Mg3Lu2O8 (Cmce), Mg diffusion via vacancies, ion charge: 2, path: the easiest; ML-HSE06 on a learned potential's paths; migration energy: 1.35 eV
AsS2 (Pa-3); ML-r²SCAN+rVV10; estimated band-gap energy: 0.07 eV
ZrGa2Ge (Cmcm), (010) face; ML-r2SCAN; surface formation energy: 0.99 J m⁻²
R-3 chromium(III) chloride (0001)/F-43m gallium arsenide (110) interface; ML-r²SCAN+rVV10 with HSE06 band edges; VBM of the film relative to the substrate: -3.04 eV
copper (110)/single-layer WSSe (S side down) contact; ML-r²SCAN+rVV10; unrelaxed separation energy per unit area: 1.00 J m⁻²
AgAlSiO4 (R3c); ML-r2SCAN; G: 23.4 GPa
Ir in Pt at 700 K; ML-r2SCAN; intergranular segregation free energy: 0.05 eV
Li2CuAs (P6_3/mmc); ML-r2SCAN; Drude plasma energy ħΩ_p: 2.05 eV